formula; space group; functional; predicted E_gap [eV]
Ga3ZrO6; P21/c; ML-HSE06; 3.89
Rb2YReN4; Pc; ML-HSE06; 3.17
TiSi15Se16Te16; P1; ML-HSE06; 1.81
Sr5Ca2Hf7(BO3)14; P-1; ML-PBE0; 7.57